- As1 P2 Sr4 [Cmcm, no. 63]: ML-r2SCAN bulk elastic modulus 40.9 GPa
- Al1 Cl4 [Cmmm, no. 65]: ML-HSE06 predicted VBM–CBM gap 3.98 eV
- K3PdH5 [P4/mbm]: ML-r2SCAN (remark: without LO-TO splitting) highest-frequency Γ mode without LO–TO splitting 1905 cm-1
- SrMgAg2Se2Cl2 [P1]: ML-HSE06 high-frequency dielectric constant 4.60
- Sn1 Te4 Ti1 [Cmc2$_{1}$, no. 36], (010) surface plane: ML-r2SCAN+D4 valence band maximum below the vacuum level 4.70 eV
- Li2 O6 Ti1 V2 [C2/m, no. 12]: ML-r2SCAN lattice contribution to the thermal conductivity at 300 K (directional average, single isotope per element, r2SCAN + BTE) 5.5 W m⁻¹ K⁻¹
- Ca2 Cd3 Hg3 Te10 Zn2 [P1, no. 1], Cd and Hg on each other's sites, charge: 0: ML-r2SCAN antisite pair formation energy (nearby sites) -0.15 eV
- O6 Sc1 Ta2 [P321, no. 150], Ta and Sc on each other's sites, charge: 0: ML-r2SCAN antisite pair formation energy (nearby sites) -0.26 eV
- Bi1 Mg1 Se4 Y4 [I4/m, no. 87]: ML-r2SCAN+rVV10 predicted VBM–CBM gap 0.00 eV
- Rb2CdSiS4 [Pmn21]: ML-r2SCAN ε(0) 7.6
- amorphous Nb68W32 oxide: ML-r2SCAN+rVV10 (remark: a learned potential made the glass) formation energy -2.57 eV atom⁻¹
- Y$_{2}$Si$_{2}$O$_{7}$(110) (thortveitite structure) with an Y(0001) overlayer: ML-r2SCAN+rVV10 (remark: this method failed a lab check) work of interfacial separation per unit area 1.49 J/m²